YOsPLa (P4/nmm) was studied in ML-DFT (r2SCAN), where its atomic volume equals 23.5 Å^3/atom.